| crystal | space group | method | estimated E$_{gap}$ [eV] |
|---|---|---|---|
| Lu3ZnCo2 | P4/mmm | ML-r2SCAN | 0.00 |
| As1 Ga1 Hf2 | P2$_{1}$/m, no. 11 | ML-r2SCAN | 0.00 |
| Al1 Mo1 Si1 | I4mm, no. 107 | ML-r2SCAN+rVV10 | 0.00 |
| Pd2 S12 Sn1 | P1, no. 1 | ML-r2SCAN+rVV10 | 1.14 |
| La6 O18 Ra1 Re2 | C2/c, no. 15 | ML-r2SCAN | 1.42 |
| Li3Zn2NbO6 | Fddd | ML-r2SCAN | 3.48 |
| Ni3 Rh1 Te1 | P2$_{1}$/m, no. 11 | ML-r2SCAN | 0.00 |
| AgZnAl4 | C2/m | ML-r2SCAN | 0.00 |